Estimates, from a fitted model

Caption: Sn2MgSi2Se7 unit cell. ML-estimated band gap: 2.40 eV.
The material of interest, Cs2GeS3 (C2/m, No. 12), has an ML-estimated highest optical phonon frequency of 460 cm⁻¹.